# Surrogate-model predictions for known or invented materials

ML-r2SCAN with HSE06 band edges predicts that a rubidium-for-barium substitution (Rb_Ba) in BaPt₂S₃ (P4₁2₁2, No. 92) (at the chemical potential limit most favorable to the defect) (remark: further charges may be stable) has a formation energy with Fermi level in mid gap of -0.04 eV.
ML-r2SCAN+U gives TiSe₂O₅ (C2/c, No. 15) a shear modulus of 31.0 GPa.
ML-r²SCAN gives YNiSi₂(101̄4) (R3̄m, No. 166) a surface energy of 1.38 J/m².
an ML model of the study of a defect (r2SCAN, against HSE06's band edges) predicts that a nitrogen-for-oxygen substitution (N_O) in Ag₄(SO₄)Te (P2₁3, No. 198) (remark: further charges may be stable) has a defect's formation energy in mid-gap, under the growth that favours it of 3.41 eV.
ML-r2SCAN+rVV10 predicts that ML GeS/TiTe₂ has a unrelaxed work of separation of 0.30 J/m².
ML-r²SCAN predicts that Zr₃Pd₂Pt₄ (Cmc2₁, No. 36) has an estimated band gap of 0.00 eV.
ML-HSE gives AgUBr₆ (C2, No. 5) an estimated band gap of 2.18 eV.
ML-r²SCAN gives CaPdAg₂ (Cmcm, No. 63) an estimated band gap of 0.00 eV.
ML-r²SCAN gives CsZn4SbTe3O16 (P-1) an electronic permittivity by r2SCAN of 3.56.
ML-r²SCAN predicts that RbCo₆Ga₈ (P4/mmm, No. 123) has a bulk modulus of 50.0 GPa.
ML-r2SCAN+rVV10 gives K2GeBr4 (Pbam) a mean electron mass of 0.69 electron masses.
ML-r2SCAN+rVV10 with HSE06 band edges predicts that Sc₂C(0001) [P3̄m1] on KYS₂(101̄4) [R3̄m] (remark: this method failed a lab check) has an electron barrier of 0.19 eV.
ML-r2SCAN+rVV10 predicts that a film of Ti₅Si₃(101̄0) [P6₃/mcm] on Bi₁₂GeO₂₀(110) [I23] (remark: this method failed a lab check) has a work of separation of 4.06 J/m².
ML-HSE gives Rb₂K₅O₂Br₃ (I4/mmm, No. 139) an estimated band gap of 2.11 eV.
an ML model of a learned potential predicts that amorphous As41Sr41Y18 oxide has a density of 4.35 g/cm³.
ML-r²SCAN gives Y₃IrPt₂Ga₃ (P6̄2m, No. 189) a bulk modulus of 122 GPa.